* ZnIn2Se4 (I-4), Cu on Zn's site: an ML model of the study of a defect (r2SCAN+rVV10, against HSE06's band edges, with one trapped carrier's self-interaction removed) (remark: further charges may be stable) energy of formation of the defect with the Fermi energy at the gap centre, in the growth limit that favours it 0.33 eV
* SiO<sub>4</sub>S (No. 33), interstitial sulfur (S<sub>i</sub>), optimal growth conditions for forming the defect: ML-r2SCAN with HSE06 band edges (remark: further charges may be stable) formation energy (E<sub>F</sub> = E<sub>g</sub>/2) 3.87 eV
* Cu<sub>3</sub>AgO<sub>2</sub> (No. 166), silver-site strontium (Sr<sub>Ag</sub>), optimal growth conditions for forming the defect: ML-r2SCAN with HSE06 band edges (remark: further charges may be stable) formation energy (E<sub>F</sub> = E<sub>g</sub>/2) 1.66 eV
* C<sub>15</sub>H<sub>10</sub>CsNO<sub>4</sub> (No. 4), oxygen monovacancy (V<sub>O</sub>), optimal growth conditions for forming the defect: ML-r2SCAN with HSE06 band edges (remark: further charges may be stable) formation energy (E<sub>F</sub> = E<sub>g</sub>/2) 1.02 eV
* Hf<sub>2</sub>Al<sub>2</sub>Ca<sub>2</sub>O<sub>9</sub> (No. 60), calcium-site lanthanum (La<sub>Ca</sub>), optimal growth conditions for forming the defect: ML-r2SCAN with HSE06 band edges (remark: further charges may be stable) formation energy (E<sub>F</sub> = E<sub>g</sub>/2) -1.00 eV
* AgInTeSe (Cc), Cl on Se's site, in the growth that favours it most: ML-r2SCAN+rVV10 with HSE06 band edges (remark: further charges may be stable) formation energy (E<sub>F</sub> = E<sub>g</sub>/2) 0.82 eV
* CuSbS2 (Pnma), Tb on Sb's site, in the growth that favours it most: ML-r2SCAN+rVV10 with HSE06 band edges (remark: further charges may be stable) formation energy (E<sub>F</sub> = E<sub>g</sub>/2) 0.94 eV
* beryllium telluride (No. 186), beryllium-site zinc (Zn<sub>Be</sub>), optimal growth conditions for forming the defect: ML-r2SCAN with HSE06 band edges (remark: further charges may be stable) formation energy (E<sub>F</sub> = E<sub>g</sub>/2) 0.12 eV